Estimated by a model fitted to DFT

- R-3c LaCuO3(01-12) on Pa-3 RuS2(100): ML-r²SCAN+rVV10 (remark: this method failed a lab check: work of separation) work of separation 2.3 J/m²
- 3C-Ag(110) covered by monoclinic Ta6S(100): ML-r²SCAN+rVV10 work of separation 2.54 J/m²